{"compound": "MnGe3O8(100)", "space_group": "Cmmm", "system": "from the bulk band edges", "method": "ML-r²SCAN", "ionization energy [eV]": 8.2}
{"compound": "BaLi2GeSeS3", "space_group": "P-1", "method": "ML-r²SCAN", "static permittivity": 10}
{"compound": "Pd(001) on KMgF3(110) (cubic perovskite structure)", "method": "ML-r2SCAN+rVV10 with HSE06 band edges", "electron barrier [eV]": 4.0}
{"compound": "BTO(10-1)", "space_group": "C2/c", "method": "ML-r²SCAN", "ionization energy [eV]": 6.3}
{"compound": "potassium cadmium fluoride", "space_group": "Pm-3m", "method": "ML-r2SCAN+U", "hole mass [m_e]": 1.1}
{"compound": "C8H13CdCl2Br5O4", "space_group": "P1", "method": "ML-HSE", "predicted band gap [eV]": 5.0}
{"compound": "In0.3125Ga0.6875P/Si on GaAs(110)", "method": "ML-HSE06 with spin–orbit coupling", "remark": "this method failed a lab check", "hole barrier from the first layer into the second [eV]": -0.3}
{"compound": "RbTl4InSn4S8", "space_group": "P-1", "method": "ML-r2SCAN+rVV10", "mean lattice thermal conductivity with one isotope of each element at 300 K by the Boltzmann equation in r2SCAN [W/(m K)]": 0.5}
{"compound": "Sc12NbV2Ir15", "space_group": "P-1", "method": "ML-r²SCAN", "predicted band gap [eV]": 0.0}
{"compound": "YTi2P2(10-13)", "space_group": "P-3m1", "method": "ML-r²SCAN", "work function [eV]": 3.5}
{"compound": "scandium phosphate (100)/palladium(111) interface", "method": "ML-r2SCAN+rVV10 with HSE06 band edges", "electron barrier [eV]": 2.7}
{"compound": "1L-α-In2Se3 (octahedral indium down) in contact with palladium(100)", "method": "ML-r2SCAN+rVV10", "unrelaxed work of separation [J/m²]": 2.1}